rhombohedral NaTmS2(10-14) with a cubic LiCl(100) overlayer; ML-r²SCAN+rVV10 with HSE06 band edges (remark: 4f levels left out); hole barrier from LiCl into NaTmS2: -2.30 eV
(201)-oriented Pd5PtY6 surface [No. 65]; ML-DFT-r2SCAN; surface formation energy: 1.13 J m⁻²
Sr0.5Pb0.5TiO3/Na0.5Ag0.5TaO3 on Sr0.5Pb0.5Hf0.25Ti0.75O3(001); an ML model of a dielectric-dependent hybrid+SOC (remark: this method failed a lab check); hole barrier from Sr0.5Pb0.5TiO3 into Na0.5Ag0.5TaO3: 0.64 eV
FePt [R-3m], (0001) surface; ML-DFT-r2SCAN; surface formation energy: 1.28 J m⁻²
Ac4Be4Ga6O19 [P4mm]; ML-r²SCAN+rVV10; bulk modulus K: 163 GPa
Ba15MgO48Pb16 [No. 121]; ML-DFT-HSE06; enthalpy of formation: -1.67 eV/atom
Br4GaRb [No. 14]; ML-DFT-r2SCAN; r2SCAN-calculated ε_inf: 2.90
HfZr3O8 [P1], O vacancy; ML-r²SCAN with HSE06 band edges (remark: further charges may be stable); (0/1−) defect level above the top of the valence band: 4.90 eV
C14H12N2O2 [No. 12], at a temperature of 300 K; ML-DFT-r2SCAN; lattice thermal conductivity κ_pure of isotopically pure material: 2.26 W/m-K
MoO3Y [No. 161]; ML-r²SCAN+U (remark: without LO-TO splitting); highest-frequency Γ mode without LO–TO splitting: 659 cm^-1
amorphous antimony-tellurium-selenium (8 at.% Sb, 36 at.% Te and 56 at.% Se); ML-r²SCAN+D3 (remark: a learned potential made the glass); predicted gap without tail states: 1.01 eV
CaCrS4 [No. 141]; ML-DFT-r2SCAN; isotropic average of the lattice thermal conductivity tensor at room temperature without isotopic disorder (phonon Boltzmann equation, r2SCAN meta-GGA): 2.65 W/m-K
CdSiAsP [Cc], Mo on Si's site; ML-DFT-HSE06 (remark: further charges may be stable); (0/1−) defect level above the top of the valence band: 1.25 eV
a-Y-Zr-Ta-O (cation ratio Y:Zr:Ta = 51:36:13); ML-DFT-r2SCAN (remark: a learned potential made the glass); DC dielectric constant: 21.2
amorphous Si41Ba35Mg24 oxynitride with 38% N; ML-r²SCAN+rVV10 (remark: a learned potential made the glass); Young's modulus of elasticity: 77 GPa
HILi2O [No. 62], O-site F, in the growth limit that most favours this defect; ML-r²SCAN with HSE06 band edges (remark: further charges may be stable); E_form (EF at midgap): 2.86 eV
(110)-oriented CoGa2 surface [No. 139]; ML-r²SCAN+rVV10; surface formation energy: 1.29 J m⁻²
face-centered cubic Pb(100)/monoclinic TaTe2(20-1); ML-r²SCAN+rVV10 (remark: this method failed a lab check); ideal work of separation (W_sep): 0.58 J m⁻²
NiO2Tm [No. 38], Ni–Tm antisite pair, charge: 0; ML-DFT-r2SCAN; antisite pair formation energy (nearby sites): 3.58 eV
hexagonal MoSe2(0001) with a rhombohedral CuRhO2(01-12) overlayer; ML-r²SCAN+rVV10 with HSE06 band edges; hole barrier from CuRhO2 into MoSe2: -0.24 eV
(11-1)-oriented NbOsRu surface [No. 8]; ML-DFT-r2SCAN; work function Φ: 4.27 eV
CaO5Sr2Ti [No. 71]; ML-DFT-r2SCAN; effective mass of holes: 1.81 m₀
AlAs/Hg0.5625Mg0.4375S heterojunction, pseudomorphic on In0.3125Al0.6875As(001); ML-HSE06+SOC (remark: this method failed a lab check); electron barrier from AlAs into Hg0.5625Mg0.4375S: -0.92 eV
Au [No. 139], Mn at infinite dilution; ML-DFT-r2SCAN; ΔH_sol (elemental solute reference): -0.91 eV